Surrogate-model predictions

1. 4H-SiC, C_i-Na_i complex: ML-predicted HSE06 (remark: shallow levels aren't counted) +1/0 thermodynamic level below the CBM 1.38 eV
2. rutile SnO2, nearest-neighbor pair of interstitial Ni and a N atom occupying an O site: surrogate HSE06 binding energy of the pair in charge state +6 -2.27 eV